Estimates, from a fitted model

# ML-estimated Debye characteristic temperature [K]; ML-estimated enthalpy of formation from the elements [eV/atom]; ML-estimated Young's modulus [GPa]; ML-estimated volume per atom [Å³]; ML-estimated bulk modulus [gigapascals]
ordered Rb0.5Cs0.5BiMo2O8 is 244 -1.92 53 16.17 42.9
Ge3PtAu [I4mm, #107] is 224 -0.21 93 17.92 125
Bi3Se3Cl2 is 150 -0.56 34.4 28.1 32.3
BaK2S4Sn is 206 -1.45 32.2 28.7 23.7
MnAsAg is 226 -0.13 73 17.87 69
Cs2Ir3N24 is 219 0.46 35.1 16.05 26.2
VCd is 315 0.12 132 16.93 100
Cr0.8Re0.2 [Im-3m] is 517 0.02 318 12.44 224
MgB2C2 is 922 -0.19 259 9.04 142
Mo0.8Si0.2 is 481 -0.25 348 14.77 257
ErFe2O3 is 381 -2.31 142 12.03 127
Al2SiTe is 328 -0.28 75 25.9 60
Cr0.2Fe0.8 is 466 0.04 227 11.89 151
Fe2Al3Si6 is 609 -0.25 219 13.95 138
TaBi is 191 0.02 105 23.0 77
La3Pd19.99Pt0.01Sb6 is 217 -0.68 98 18.06 118
LuBi0.03Ge1.97 is 279 -0.62 119 19.68 85
V2.4Ag2P1.6O11 is 365 -2.03 82 12.10 74
Pb0.4Sn0.67Se0.33Te0.6 is 178 -0.35 55 30.6 41.8
FeCuP2 is 449 -0.33 187 13.53 133
TbAl4Ge2Br is 322 -0.60 82 21.8 63
Nd5Al3Ni3Ge4 is 314 -0.82 121 20.4 88
CaCl1.92F0.08 [P63/mmc, #194] is 261 -2.80 32.1 27.2 27.1
Te2Si0.39Pd0.61 is 182 -0.27 46.0 26.9 40.4